crystal  symmetry  method  bulk modulus B_0 [GPa]
Y4SnOS2  P2/m, monoclinic  ML-r2SCAN  87
Co7GeSi16  Fm-3m  ML-r2SCAN  184
La4NiZn3GeSi  R3m, rhombohedral  ML-r2SCAN  63
BeAl2Cd2In4S12  C2/m  ML-r²SCAN+rVV10  61
Lu5MgB9SbO24  P21, monoclinic  ML-r2SCAN  162
AgSi2SbP4  P2/m  ML-r²SCAN+rVV10  70
Na2SrAg2As2  R-3m, rhombohedral  ML-r2SCAN  42.2
AgCuNiO4  P2/m, monoclinic  ML-r2SCAN  103